Estimates, from a fitted model

ML-estimated electrical resistivity [μΩ cm]
Na₄Ge₂₃ (Pm3̄n, #223) is 91
CaCu₁.₈₆P₁.₈Sb₀.₂ (I4/mmm, #139) is 42.0
Sn₄Co₅ is 133
CoSmGe₅ is 57
Sc₃Te₇ is 58
NiCoHo₄ is 134
In3Pt is 57
FeHf₂C is 75
Nb₃.₈₉Ge₀.₁₁ (Pm3̄n, #223) is 41.0
Co₀.₉₇Ni₀.₀₃B is 70
Co₂AlGe₂ is 18.5
TaGaSe₂ is 138
PdP is 54
N₇.₇₆O₀.₂₄Zr₇ (P1̄, #2) is 25.3
Mn₄.₆Fe₀.₄Si₃ is 208
V₀.₄Cr₀.₆Si₂ is 88
CoLu₂ is 96
AlGeAu is 39.0
TlSb₂ is 142
BiAs is 108
Cr₇B₁₀ is 53
Hf₃Ge₀.₁Ga₀.₉C is 63
ZnGdGe is 107
NbCuAl is 52
CrBaSe₃ is 411
FePIr is 236
Mn₀.₉₄Cr₀.₀₆Be₁₂ is 30.9
Ni₂BaSb₂ (I4/mmm, #139) is 56
R-3 NiPtSe3 is 144
TaGeAs is 196
MnIrNiP is 118
InTiHfN is 48.7